Room-temperature ML-estimated elastic constant c12 of Ag0.97Au0.03: 90 GPa
Room-temperature ML-estimated hardness of Ag2HgIn2S5: 1.2 GPa
Room-temperature ML-estimated bandgap of Lu3.98Tm0.02Zr3O12: 5.10 electron-volts
Room-temperature ML-estimated total thermal conductivity of In4S10SeSr5: 1.02 W m⁻¹ K⁻¹
Room-temperature ML-estimated lattice constant a of BaRb6Te4 (P63mc): 0.960 nm
Room-temperature ML-estimated average atomic volume of Ag14N6O3Ta2: 15.0 Å³ per atom
Room-temperature ML-estimated polycrystalline bulk modulus of AlC4NiZr6: 160 GPa
Room-temperature ML-estimated optical refractive index of Al2Zn3Si6O18: 1.59